Estimates, from a fitted model

Columns: ML-estimated resistivity [μΩ·cm]; ML-estimated heat of formation [eV/at.]; ML-estimated hardness [GPa]; ML-estimated volume per atom V₀ [Å³ per atom]; ML-estimated bulk modulus K [GPa]
Al6CuSn6, 25 -0.06 3.1 23.0 65
Mn3N, 160 -0.31 9 10.94 149
HoNi2Au2C (I4/mmm), 51 -0.33 3.6 14.53 152
cubic Ti6Al7Ni16 (Fm-3m), 130 -0.52 6.7 12.70 161
V0.7Mn0.3, 40 -0.15 6.0 13.07 180
Hf4Pd2O, 280 -1.3 7.3 16.84 169
hexagonal HfPtIn (P-62m), 90 -0.9 5.9 19.00 163
tetragonal GdPt3Sn (P4mm), 90 -0.9 4.3 18.91 147
hexagonal Sn2BS (P63/mmc), 39 -0.26 3.3 20.6 59
Tm0.11Sm0.89Ni2B2C, 44 -0.49 10 11.14 185
PrOs2.54Si0.46C, 120 -0.33 10 15.31 218
Ti2AsC, 80 -1.0 9 13.46 177
Na0.9Li0.9Mo6Se6, 160 -0.67 2.6 20.9 42.3
hexagonal TiNbGaC (P63/mmc), 38 -0.73 4.5 13.78 183
tetragonal NaNi2Se2 (I4/mmm), 220 -0.55 1.6 18.25 47.0
Lu4RuI, 120 -0.70 3.2 26.3 59